Mg<sub>2</sub>ZrS<sub>4</sub> in P4<sub>1</sub>22, Au substitutional on Mg (Au<sub>Mg</sub>)
functional: ML-HSE06
remark: further charges may be stable
(+/0) level relative to the valence band maximum: 0.69 eV

strontium hexahydroxocuprate(II) in P2<sub>1</sub>/c, Cl substitutional on O (Cl<sub>O</sub>)
functional: ML-r2SCAN with HSE06 band edges
remark: further charges may be stable
(+/0) level relative to the valence band maximum: 2.87 eV

CsRb<sub>7</sub>Cu<sub>24</sub>S<sub>16</sub> in C2/m, native Cu interstitial (Cu<sub>i</sub>)
functional: ML-HSE06
remark: further charges may be stable
(+/0) level relative to the valence band maximum: 1.24 eV

Mg2NbN3 in I4/m, N vacancy
functional: ML-r2SCAN with HSE06 band edges
remark: further charges may be stable
(+/0) level relative to the valence band maximum: 2.53 eV